YNi$_2$P$_2$ (P4/nmm) by ML-PBEsol -> electron-phonon resistivity at 300 K 25.9 uOhm cm
Sc$_3$Ir$_3$Ga$_8$ (Immm) by ML-r2SCAN -> electron-phonon resistivity at 300 K 71 uOhm cm
Mg$_4$GaGe$_3$ (Pmm2) by ML-PBEsol -> electron-phonon resistivity at 300 K 33.8 uOhm cm
Mn$_3$SnN (Pm$\bar{3}$m) by ML-PBEsol -> electron-phonon resistivity at 300 K 56 uOhm cm